Estimates for ideal, clean interfaces

Calculations on P4/nmm SrTiN2(001)/P4/nmm WO3(001) with estimated r2SCAN+rVV10 yield a work of separation per unit area of 0.95 J/m2.

Calculations on P3121 IrGe4(10-11) on Cmcm CaTi2O4(001) with estimated r2SCAN+rVV10 yield a work of separation per unit area of 1.64 J/m2.

Calculations on P6_3/m Nb3Se4(10-10)/Fm-3m Tl2PtCl6(100) with estimated r2SCAN+rVV10 (remark: this method failed a lab check: work of separation) yield a work of separation per unit area of 0.89 J/m2.

Calculations on Pbam Y4C5(010)/Cmc2_1 K2Se3(110) with estimated r2SCAN+rVV10 (remark: this method failed a lab check: work of separation) yield a work of separation per unit area of 2.04 J/m2.

Calculations on Pm-3m MgPd(110)/Pm-3m HoHg(111) with estimated r2SCAN+rVV10 yield a work of separation per unit area of 2.19 J/m2.

Calculations on P2_1/m ZrTe3(001)/Pm-3m KNiF3(100) with estimated r2SCAN+rVV10 (remark: this method failed a lab check: work of separation) yield a work of separation per unit area of 0.45 J/m2.

With estimated r2SCAN+rVV10, we obtain for P6_3/mcm Ti5Si3(10-10)/P-3m1 Zr5Te6(11-20) a work of separation per unit area of 2.86 J/m2.

Calculations on P-421m BaS3(001) on Fm-3m GeTe(100) with estimated r2SCAN+rVV10 yield a work of separation per unit area of 0.27 J/m2.

Calculations on P6/mmm LaGa2(0001)/P6_3/mmc Zn(0001) with estimated r2SCAN+rVV10 yield a work of separation per unit area of 1.94 J/m2.

Calculations on P6/mmm ThNi2(0001)/I4/mcm Hf2Ge(112) with estimated r2SCAN+rVV10 yield a work of separation per unit area of 4.61 J/m2.

Calculations on Pm-3m ThRh3(100) on P4/nmm ZrS(001) with estimated r2SCAN+rVV10 yield a work of separation per unit area of 2.61 J/m2.

With estimated r2SCAN+rVV10, we obtain for Fm-3m Co2FeGa(100)/Fd-3m ZnAl2O4(100) (remark: this method failed a lab check: work of separation) a work of separation per unit area of 2.76 J/m2.

Calculations on Pm-3m PrHg(110)/P6_3mc AlN(11-20) with estimated r2SCAN+rVV10 (remark: this method failed a lab check: work of separation) yield a work of separation per unit area of 1.49 J/m2.

Calculations on Pmmn Cu3Al(001)/Fm-3m Ag(110) with estimated r2SCAN+rVV10 yield a work of separation per unit area of 2.64 J/m2.

With estimated r2SCAN+rVV10, we obtain for Pm-3m TmTl(111)/P6_3mc CdBr2(0001) (remark: this method failed a lab check: work of separation) a work of separation per unit area of 0.95 J/m2.

Calculations on F-43m AlSb(100)/F-43m ScPtSb(100) with estimated r2SCAN+rVV10 yield a work of separation per unit area of 2.01 J/m2.